Machine-learning estimates for real and hypothetical materials (not simulated directly):

[ML-r2SCAN with HSE06 band edges] NiGe/ZnO(0001) (remark: this method failed a lab check): barrier height ΦBn = 0.2 eV
[ML-DFT-r2SCAN] Zr10Sb3As2 (I4/mmm): predicted bandgap energy = 0.0 eV
[ML-DFT-r2SCAN] monoclinic Al5Ga2Li5P2Se10 (P21/m), at a temperature of 300 K: phonon thermal conductivity of the isotopically pure crystal = 6 W/m-K
[ML-DFT-r2SCAN] amorphous (HfO2)0.723(Lu2O3)0.102(Nb2O5)0.102(ZrO2)0.072 (remark: a learned potential made the glass): total dielectric constant (electronic + ionic) = 19
[ML-DFT-r2SCAN] IrSn/6H-SiC(000-1): specific interface energy γi = 1.1 J m⁻²
[ML-DFT-r2SCAN] monoclinic As2Ga3Pt2 (C2/m): plasma energy = 4.4 eV
[ML-DFT-r2SCAN] AlCu on amorphous Al2O3 (remark: a learned potential made the glass; this method failed a lab check): metal gate effective work function = 3.9 eV
[ML-DFT-HSE06] triclinic As2PdSi3 (P1): predicted bandgap energy = 0.3 eV
[ML-r2SCAN+rVV10] CuZn(110)/KBr(110) interface (remark: this method failed a lab check): reversible work per unit area to separate the interface into two free surfaces = 0.4 J m⁻²
[ML-DFT-HSE06] BeSiN2 (Pna21), (120) surface, from the bulk band edges: ionization potential (IP) = 7.7 eV
[ML-r2SCAN+rVV10] C4H10N3Te5P (P-1): bulk modulus = 14 GPa
[ML-DFT-r2SCAN] ScNiSi on Si(111), with segregated N: specific interface energy γi = 0.1 J m⁻²